Rough figures, taken from calculations and perturbed at random

Q: What does approximate HSE06 hybrid DFT give for the complex formed by substitutional Hf on the Al site and substitutional Y on the Al site in sapphire (alumina)?
A: The binding energy (positive if they attract) (Hf_Al(+1) + Y_Al(0) → Hf_Al–Y_Al(+1)) is 0.07 eV.

Q: What does approximate HSE06 hybrid DFT give for C on B's site next to C on N's site in h-BN (P63/mmc)?
A: The binding energy (positive if they attract) (between neutral defects) is 3.71 eV.

Task: estimate the approximate HSE06 hybrid DFT result for the complex formed by substitutional P on the Si site and O in an interstitial position in β-silicon nitride.
Answer: binding energy (positive if they attract) (between neutral defects) 3.02 eV

Q: What does approximate HSE06 hybrid DFT give for the complex formed by substitutional F on the O site and substitutional Mg on the Si site in quartz (silica) (P3221, trigonal) (remark: the host may rearrange around F_O(0); the host may rearrange around Mg_Si(0))?
A: The binding energy (positive if they attract) (between neutral defects) is 5.97 eV.

Q: What does approximate HSE06 hybrid DFT give for the complex formed by substitutional Al on the Zr site and H in an interstitial position in monoclinic zirconia?
A: The binding energy (positive if they attract) (Fermi level at mid-gap) is 0.54 eV.

Q: What does approximate HSE06 hybrid DFT give for Mg on Hf's site next to Nb on Hf's site in monoclinic HfO2 (P21/c)?
A: The binding energy (positive if they attract) (between neutral defects) is 2.51 eV.

Task: estimate the approximate HSE06 hybrid DFT result for the complex formed by Bi on a lattice site and C in an interstitial position in silicon-I.
Answer: binding energy (positive if they attract) (Fermi level at mid-gap) 0.67 eV

Task: estimate the approximate HSE06 hybrid DFT result for Ga on Hf's site next to interstitial H in HfZrO4 (Pc) (an ordered alloy).
Answer: binding energy (positive if they attract) (Ga_Hf(-1) + H_i(-1) → Ga_Hf–H_i(-2)) -0.02 eV